TiS2/single-layer TiS3 contact / ML-r²SCAN+rVV10 / unrelaxed work of separation 0.28 J/m²
Td-WTe2/single-layer antimonene contact / ML-r²SCAN+rVV10 / unrelaxed work of separation 0.23 J/m²
Nb(100)/single-layer h-BN contact / ML-r²SCAN+rVV10 / unrelaxed work of separation 1.08 J/m²
V(110)/single-layer MoSi2N4 contact / ML-r²SCAN+rVV10 / unrelaxed work of separation 1.10 J/m²
monolayer WSi2N4 on Nb(100) / ML-r²SCAN+rVV10 / unrelaxed work of separation 0.79 J/m²
Mo(110)/single-layer α-In2Se3 (octahedral In down) contact / ML-r²SCAN+rVV10 / unrelaxed work of separation 5.16 J/m²
Ru(0001)/single-layer ZrNCl contact / ML-r²SCAN+rVV10 / unrelaxed work of separation 0.48 J/m²
NiTe2/single-layer HfS2 contact / ML-r²SCAN+rVV10 / unrelaxed work of separation 0.28 J/m²